MoSi2(110)/single-layer SnSe2 contact; ML-r²SCAN+rVV10 with HSE06 band edges (remark: this method failed a lab check); Schottky barrier height for electrons 0.1 eV
TaN(110)/single-layer SnO contact; ML-r²SCAN+rVV10 with HSE06 band edges (remark: this method failed a lab check); Schottky barrier height for electrons 1.8 eV
ZrTe2/single-layer MoTe2 contact; ML-r²SCAN+rVV10 with HSE06 band edges (remark: this method failed a lab check); Schottky barrier height for electrons 1.2 eV
HfN(100)/single-layer phosphorene contact; ML-r²SCAN+rVV10 with HSE06 band edges (remark: this method failed a lab check); Schottky barrier height for electrons 0.2 eV
Cu(110)/single-layer ZrSe2 contact; ML-r²SCAN+rVV10 with HSE06 band edges (remark: this method failed a lab check); Schottky barrier height for electrons 0.2 eV
RuAl(110)/single-layer MoSe2 contact; ML-r²SCAN+rVV10 with HSE06 band edges (remark: this method failed a lab check); Schottky barrier height for electrons 0.8 eV
monolayer SnO on Sn(100); ML-r²SCAN+rVV10 with HSE06 band edges (remark: this method failed a lab check); Schottky barrier height for electrons 1.8 eV
monolayer GeS on Bi(01-12); ML-r²SCAN+rVV10 with HSE06 band edges (remark: this method failed a lab check); Schottky barrier height for electrons 1.1 eV
VTe2/single-layer BiOCl contact; ML-r²SCAN+rVV10 with HSE06 band edges (remark: this method failed a lab check); Schottky barrier height for electrons 0.2 eV
In(101)/single-layer BiOBr contact; ML-r²SCAN+rVV10 with HSE06 band edges (remark: this method failed a lab check); Schottky barrier height for electrons -0.4 eV
TiS2/single-layer MoSe2 contact; ML-r²SCAN+rVV10 with HSE06 band edges (remark: this method failed a lab check); Schottky barrier height for electrons 1.7 eV
Rh(100)/single-layer MoS2 contact; ML-r²SCAN+rVV10 with HSE06 band edges (remark: this method failed a lab check); Schottky barrier height for electrons 0.9 eV
Ir(111)/single-layer ZrS2 contact; ML-r²SCAN+rVV10 with HSE06 band edges (remark: this method failed a lab check); Schottky barrier height for electrons 0.7 eV
Mo(110)/single-layer Bi2Te3 contact; ML-r²SCAN+rVV10 with HSE06 band edges (remark: this method failed a lab check); Schottky barrier height for electrons -0.7 eV
Zn(10-10)/single-layer WSSe (Se side down) contact; ML-r²SCAN+rVV10 with HSE06 band edges (remark: this method failed a lab check); Schottky barrier height for electrons 1.0 eV
Mo(111)/single-layer GaSe contact; ML-r²SCAN+rVV10 with HSE06 band edges (remark: this method failed a lab check); Schottky barrier height for electrons 1.2 eV